Predictions of a model fitted to DFT for materials that may not exist (not first-principles results).

Be2CO4 (R-3) by ML-r2SCAN meta-GGA → electronic permittivity 2.75
Sb3Au3S8 (Cmcm) by ML-r2SCAN meta-GGA → electronic permittivity by r2SCAN 10.9
La4Au2O9 (P-421c) by ML-r2SCAN meta-GGA → electronic permittivity by r2SCAN 4.91
AgBi(SO4)2 (R-3) by ML-HSE06 hybrid DFT → electronic permittivity 3.25
Mg2GaAsO6 (R3) by ML-HSE06 hybrid DFT → electronic permittivity 3.44
Fe2Sb2SO7 (P21/c) by ML-r2SCAN meta-GGA → electronic permittivity 4.78
TlLaTe2 (R-3m) by ML-r2SCAN meta-GGA → electronic permittivity by r2SCAN 8.5
Ca5YH2Se2Br5F2 (P4/mmm) by ML-HSE06 hybrid DFT → electronic permittivity 3.78
Ca3NbGeNO2 (P3) by ML-r2SCAN and r2SCAN+rVV10 → electronic permittivity 10.9
Sr2BaWO6 (P1) by ML-HSE06 hybrid DFT → electronic permittivity 3.68
C4H15N5O5S (P-1) by ML-r2SCAN meta-GGA → electronic permittivity 2.51
NaHF2 (I4/mcm) by ML-HSE06 hybrid DFT → electronic permittivity 1.86
BaGe3As4O14 (C2/m) by ML-HSE06 hybrid DFT → electronic permittivity 3.24
SrMg7F16 (Cm) by ML-r2SCAN+U and HSE06 → electronic permittivity 1.96
Sr3MgSe4 (Cmmm) by ML-r2SCAN meta-GGA → electronic permittivity 5.06
C8H15ClN4O3 (P-1) by ML-r2SCAN meta-GGA → electronic permittivity by r2SCAN 2.69
LiIn3GeSb2 (Imm2) by ML-r2SCAN meta-GGA → electronic permittivity by r2SCAN 17.3
Fe2HfSe4 (R-3) by ML-r2SCAN+U and HSE06 → electronic permittivity 9.9
ZnNi2O3 (Immm) by ML-r2SCAN+U and HSE06 → electronic permittivity 4.76
AlRhO3 (Pnma) by ML-r2SCAN meta-GGA → electronic permittivity 6.60
LiCuHgZnBr6 (C2) by ML-r2SCAN meta-GGA → electronic permittivity by r2SCAN 4.17
KGdMo2S8 (P-1) by ML-HSE06 hybrid DFT → electronic permittivity 5.85
Sc6FeB2S4O26 (P-1) by ML-r2SCAN and HSE06 → electronic permittivity 3.11
Ba7Mg2Zn4Ti4O21 (Cm) by ML-r2SCAN meta-GGA → electronic permittivity by r2SCAN 4.46
KHF2 (I4/mcm) by ML-r2SCAN meta-GGA → electronic permittivity 1.89
Nd4Al2O9 (P21/c) by ML-r2SCAN meta-GGA → electronic permittivity 3.64
Mg7Zn8O22(O2) (C2/m) by ML-r2SCAN meta-GGA → electronic permittivity by r2SCAN 3.48
Na2PtO3 (Immm) by ML-HSE06 hybrid DFT → electronic permittivity 4.40
perovskite LaRhO3 by ML-HSE06 hybrid DFT → electronic permittivity 6.96
BiYSe3 (P21/m) by ML-r2SCAN meta-GGA → electronic permittivity by r2SCAN 8.8
CaMnTi2O6 (C2/c) by ML-HSE06 hybrid DFT → electronic permittivity 3.80
K2NaY2(AsO4)3 (I41/acd) by ML-r2SCAN meta-GGA → electronic permittivity by r2SCAN 2.99